Values estimated by a neural network for known or invented materials.

Pt(110)–1L-GaS interface by ML-r2SCAN+rVV10 => unrelaxed W_sep 1.27 J/m2
galenobismutite (Bi2PbS4) by ML-HSEsol => estimated energy band gap 1.54 eV
AlBe2SbTe2 (No. 186) by ML-r2SCAN+rVV10 => electron effective mass m* 0.44 m0
CuAu(101)/Ta-terminated ε-TaN-structured TaN(0001) interface by ML-r2SCAN+rVV10 (remark: this method failed a lab check) => interface separation energy 4.48 J/m2
amorphous zirconium zinc oxynitride (Zn/(Zr+Zn) = 0.24, N/(N+O) = 0.41) by ML-r2SCAN with HSE06's shift (remark: a learned potential made the glass; this method failed a lab check) => estimated Tauc gap energy E_T 3.11 eV
interface between Gd3Si5 and BAs(110) by ML-DFT-r2SCAN => interfacial energy per unit area (γ_int) 0.11 J/m2
BiMgSb(10-12) (No. 156) by ML-r2SCAN+rVV10 => surface energy σ 0.45 J/m2
Hf2Ti3Cu2 (R3m) by ML-DFT-r2SCAN => bulk modulus B_0 122 GPa
arsenious oxide (No. 167) by ML-DFT-HSE06 (remark: without LO-TO splitting) => highest phonon wavenumber at q = 0 (without LO–TO splitting) 816 1/cm
a-Ge0.23Sb0.04Se0.73 by an ML model of a learned potential => mass density (ρ) 4.05 g/cm^3
AlCa2In (No. 123) by ML-DFT-r2SCAN => estimated energy band gap 0.00 eV
SrOsTeO6 (P312) by ML-DFT-r2SCAN => electron effective mass m* 6.7 m0